| formula | space group | case | method | remark | result |
|---|---|---|---|---|---|
| monolayer TiS3 on In(101) | - | - | ML-r²SCAN+rVV10 with HSE06 band edges | this method failed a lab check | electron Schottky barrier 0.18 eV |
| triclinic ordered Cu$_{2}$Si$_{0.6}$Ge$_{0.4}$HgSe$_{2}$S$_{2}$ | P$\bar{1}$, No. 2 | - | ML-r²SCAN | - | bulk modulus B 64 GPa |
| crystalline Nb3HfC4 on amorphous Al2O3 | - | - | ML-r²SCAN | a learned potential made the glass | rigid work of separation 1.28 J m-2 |
| orthorhombic ordered In$_{0.8}$Ga$_{0.2}$N | Cmc2$_{1}$, No. 36 | (1 1 0)-oriented surface | ML-r²SCAN+rVV10 | - | valence band maximum below the vacuum level 5.51 eV |
| tin dioxide (100) covered by hexagonal silicon nitride (0001) | - | - | ML-r²SCAN+rVV10 with HSE06 band edges | - | hole barrier from Si$_{3}$N$_{4}$ into SnO$_{2}$ 2.27 eV |
| LiYO2 | R-3m | (10-14) surface | ML-r²SCAN+rVV10 | - | valence band maximum below the vacuum level 4.86 eV |
| silica–Cr$_{3}$Re interface | - | - | ML-r²SCAN | a learned potential made the glass; this method failed a lab check | effective work function of the metal on the dielectric 4.06 eV |
| hexagonal rhenium | P6$_{3}$/mmc, No. 194 | single lanthanum impurity atom | ML-r²SCAN | - | enthalpy of dissolution of the solute from its elemental form 4.64 eV |